orthorhombic Al2InO2 (space group #72) / ML-r2SCAN+rVV10 / predicted bandgap energy: 0.00 eV
orthorhombic Mg2FeGaAl2O8 (space group #20) / ML-PBEsol+U / clamped-ion dielectric permittivity ε(∞): 3.95
orthorhombic Sr5Ta5O17 (space group #58), Ta–Sr antisite pair, charge: 0 / ML-r2SCAN / site-exchange energy for two neighboring atoms: 4.04 eV
orthorhombic Li2VO2(NbO4) (space group #33) / ML-r2SCAN (remark: without LO-TO splitting) / top zone-centre optical mode: 989 cm⁻¹
non-crystalline aluminum zirconium hafnium yttrium oxynitride (Al0.54Zr0.24Hf0.17Y0.05O0.749N0.638) / ML-r2SCAN+rVV10 (remark: a learned potential made the glass) / mass per unit volume: 5.27 g/cm³
K2CaSi4O10 (space group R3) / ML-r2SCAN+rVV10 / m_e*: 0.51 m_0
hexagonal BiTa7O19 (space group #188), substitutional tungsten impurity at the tantalum site (W(Ta)) / ML-DD-RSH-CAM (remark: further charges may be stable) / donor level (0/+1) above E_v: 3.54 eV
KTaO3/CaTiO3 interface on a (001) BiSc0.5In0.5O3 substrate / an ML model of a dielectric-dependent hybrid + SOC (remark: this method failed a lab check) / CBO (second layer − the first layer): 0.03 eV
rhombohedral La2YNi9 (space group #166), (0001) face / ML-r2SCAN / WF: 2.66 eV
La2Mg4IrAu (space group Amm2) / ML-r2SCAN / G: 26.3 GPa
triclinic BaNaLaNF9 (space group #1) / ML-r2SCAN / ΔH_f: -3.10 eV/atom
orthorhombic Sn3BiP2 (space group #71) / ML-r2SCAN / ΔH_f: 0.07 eV/atom
PrY3C3 (space group R3) / ML-r2SCAN / ε(0): 70
trigonal LiMgAlF6 (space group #150) / ML-r2SCAN+rVV10 / average lattice thermal conductivity κ_L at room temperature without isotope scattering (Boltzmann transport equation, r2SCAN): 6.2 W/m-K
Ir(001)/LaGaO3(010) stack / ML-r2SCAN+rVV10 with HSE06 band edges / n-type barrier height: 2.91 eV
interface between Sn and InP(110) / ML-r2SCAN / interfacial energy per unit area (γ_int): 0.44 J m-2
monoclinic RbAlSe2 (space group #15) / ML-r2SCAN+rVV10 / m_e*: 0.269 m_0
hexagonal hafnium disulfide (HfS2) (space group #194), substitutional tantalum impurity at the hafnium site (Ta(Hf)) / ML-r2SCAN+rVV10 with HSE06 band edges (remark: further charges may be stable) / acceptor level (−1/0) above E_v: 1.77 eV
monoclinic N2TePb2 (space group #12) / ML-r2SCAN+rVV10 / effective mass (holes): 0.44 m_0
tetragonal BaCdTe2 (space group #140), T/K = 300 / ML-r2SCAN / monoisotopic lattice thermal conductivity: 1.00 W/m-K
a-Al0.6Zr0.4O1.7/GaN gate stack / ML-r2SCAN with hybrid band edges (remark: a learned potential made the glass; this method failed a lab check) / CBO (insulator − the semiconductor): 2.08 eV
GaSbO3 (space group R3m) / ML-LDA / B_0: 106 GPa
Fd-3m Ge(110) on Pnma Ca2Ge(011) / ML-r2SCAN+rVV10 with HSE06 band edges / VBO (film − the substrate): 0.03 eV
trigonal V6NbIr2 (space group #164) / ML-r2SCAN / Drude plasma frequency: 4.01 eV